Task: estimate the ML-r2SCAN with HSE06 band edges result for a native oxygen interstitial (O_i) in triclinic Si7ZrO16 [#1] (remark: further charges may be stable).
Answer: trap level Et − Ev (+1/0) 1.07 eV

Task: estimate the ML-r2SCAN+rVV10 with HSE06 band edges result for interstitial S in Rb6Na3La6YAu2S14 [P-1] (remark: further charges may be stable).
Answer: trap level Et − Ev (+1/0) 0.39 eV